Estimated by a model fitted to DFT

At the ML-estimated DFT-HSE06 level, an O interstitial neighboring a substitutional Ru impurity at the Ge site (O_i–Ru_Ge) in zinc-blende Si0.5Ge0.5 (an ordered alloy) shows a pairing energy (> 0 is attractive) for neutral pair from neutral constituents of 0.61 eV. At the estimated DFT-HSE06 level, a Cr interstitial neighboring a Cl interstitial (Cr_i–Cl_i) in Si-I (remark: shallow levels aren't counted) shows a (2+/1+) CTL above the VBM of 0.28 eV. According to ML-DFT-r2SCAN, Mo hopping between interstitial positions in bixbyite In2O3 (Ia-3, cubic) (charge state +6) has a migration barrier of 1.77 eV. According to ML-predicted DFT-HSE06, Ga on Zr's site next to interstitial Fe in monoclinic ZrO2 (P21/c) (remark: shallow levels aren't counted) has a (1−/2−) CTL above the VBM of 5.06 eV. At the surrogate DFT-HSE06 level, a La monovacancy neighboring a substitutional In impurity at the La site (V_La–In_La) in rhombohedral AlLaO3 (R-3c, rhombohedral) (remark: shallow levels aren't counted) shows a (2−/3−) CTL above the VBM of 0.87 eV. According to ML-DFT-HSE06, a substitutional Na impurity at the Al site neighboring a substitutional Ag impurity at the Al site (Na_Al–Ag_Al) in zinc-blende AlAs (remark: shallow levels aren't counted) has a (1+/0) CTL above the VBM of 0.1 eV. At the ML-predicted DFT-HSE06 level, a substitutional Hf impurity at the Si site neighboring a substitutional Ba impurity at the Si site (Hf_Si–Ba_Si) in sinoite (Si2N2O) shows a pairing energy (> 0 is attractive) for (Ba_Si–Hf_Si)^{1+} formed from Ba_Si^{1+} + Hf_Si^{0} of 0.77 eV. At the ML-predicted DFT-HSE06 level, Ge on Si's site next to interstitial F in HfSiO4 (I41/amd) shows a pairing energy (> 0 is attractive) for neutral pair from neutral constituents of 0.21 eV. According to surrogate DFT-HSE06, a substitutional O impurity at the Si site neighboring a substitutional Be impurity at the Si site (O_Si–Be_Si) in 3C-SiC (F-43m, cubic) has a pairing energy (> 0 is attractive) for (Be_Si–O_Si)^{2-} formed from Be_Si^{2-} + O_Si^{0} of 0.55 eV. At the ML-predicted DFT-HSE06 level, Li on B's site next to a vacancy of N in h-BN (P63/mmc) shows a pairing energy (> 0 is attractive) for (Li_B–V_N)^{2+} formed from Li_B^{1+} + V_N^{1+} of 2.97 eV. At the estimated DFT-r2SCAN level, diffusion of the Bi_Co-V_Co complex in fluorite-type CoSi2 (Fm-3m, cubic) shows a migration barrier of 3.04 eV. At the ML-estimated DFT-HSE06 level, a substitutional Mg impurity at the Ga site neighboring a substitutional Cu impurity at the Ga site (Mg_Ga–Cu_Ga) in ZB GaAs shows a pairing energy (> 0 is attractive) for (Cu_Ga–Mg_Ga)^{3-} formed from Cu_Ga^{2-} + Mg_Ga^{1-} of -0.55 eV. At the estimated DFT-HSE06 level, a substitutional Nb impurity at the Al site neighboring a substitutional Cd impurity at the Al site (Nb_Al–Cd_Al) in theta-Al2O3 shows a pairing energy (> 0 is attractive) for (Cd_Al–Nb_Al)^{1-} formed from Cd_Al^{1-} + Nb_Al^{0} of 0.19 eV. At the estimated DFT-HSE06 level, Cu on Hf's site next to Ta on Hf's site in monoclinic HfO2 (P21/c) shows a pairing energy (> 0 is attractive) for (Cu_Hf–Ta_Hf)^{0} formed from Cu_Hf^{1-} + Ta_Hf^{1+} of 0.47 eV. According to ML-DFT-r2SCAN, diffusion of the Pt_Ir-V_Ir complex in fcc Ir (Fm-3m, cubic) has a migration barrier of 2.57 eV. At the ML-predicted DFT-HSE06 level, F on O's site next to Nb on Zr's site in ZrSiO4 (I41/amd) (remark: shallow levels aren't counted) shows a (2+/1+) CTL below the CBM of 3.1 eV. At the ML-predicted DFT-r2SCAN level, Y migration by the vacancy mechanism in Sc2O3 (Ia-3) (bixbyite, on Sc's site, paired with a vacancy of Sc, charge -3) shows a migration barrier of 2.77 eV. At the ML-DFT-HSE06 level, a Te substitutional neighboring a Ca substitutional (Te_C–Ca_C) in C (Fd-3m, cubic) (remark: shallow levels aren't counted) shows a (0/1−) CTL above the VBM of 4.59 eV. According to ML-DFT-HSE06, a C interstitial neighboring a substitutional Fe impurity at the Ga site (C_i–Fe_Ga) in wurtzite GaN has a pairing energy (> 0 is attractive) for Fermi energy at mid-gap of 0.82 eV. At the estimated DFT-HSE06 level, Ta on Al's site next to Zr on Al's site in wurtzite AlN (P63mc) (remark: shallow levels aren't counted) shows a (0/1−) CTL above the VBM of 4.92 eV. According to ML-DFT-HSE06, a substitutional S impurity at the N site neighboring a substitutional Be impurity at the Si site (S_N–Be_Si) in β-Si3N4 has a pairing energy (> 0 is attractive) for (Be_Si–S_N)^{1+} formed from Be_Si^{0} + S_N^{1+} of 1.82 eV. According to ML-predicted DFT-HSE06, Ge on Si's site next to P on O's site in α-quartz SiO2 (P3221) has a pairing energy (> 0 is attractive) for (Ge_Si–P_O)^{1-} formed from Ge_Si^{0} + P_O^{1-} of 1.09 eV. According to ML-predicted DFT-HSE06, Te hopping between interstitial positions in β-Ga2O3 (C2/m, monoclinic) (charge state +6) has a migration barrier of 2.43 eV. At the surrogate DFT-HSE06 level, a substitutional Sr impurity at the La site neighboring a substitutional K impurity at the La site (Sr_La–K_La) in hexagonal La2O3 (P-3m1, trigonal) (remark: shallow levels aren't counted) shows a (1−/3−) CTL above the VBM of 1.37 eV. According to ML-predicted DFT-HSE06, a substitutional Ga impurity at the Zn site neighboring a substitutional Cl impurity at the S site (Ga_Zn–Cl_S) in zinc-blende ZnS has a pairing energy (> 0 is attractive) for neutral pair from neutral constituents of 1.4 eV. According to estimated DFT-HSE06, a P monovacancy neighboring a substitutional Y impurity at the Ga site (V_P–Y_Ga) in zinc-blende GaP (F-43m, cubic) has a pairing energy (> 0 is attractive) for (Y_Ga–V_P)^{3+} formed from Y_Ga^{0} + V_P^{3+} of 0.58 eV. At the ML-DFT-r2SCAN level, N migration by the interstitial mechanism in BAs (F-43m) (zinc-blende, charge -3) shows a migration barrier of 1.88 eV. At the ML-predicted DFT-HSE06 level, a substitutional Hf impurity at the W site neighboring a substitutional Cl impurity at the Se site (Hf_W–Cl_Se) in 2H-WSe2 shows a pairing energy (> 0 is attractive) for (Cl_Se–Hf_W)^{1-} formed from Cl_Se^{1+} + Hf_W^{2-} of 1.39 eV. At the estimated DFT-HSE06 level, a substitutional Te impurity at the O site neighboring a substitutional Be impurity at the Mg site (Te_O–Be_Mg) in rock-salt MgO shows a pairing energy (> 0 is attractive) for (Be_Mg–Te_O)^{0} formed from Be_Mg^{0} + Te_O^{0} of 1.5 eV.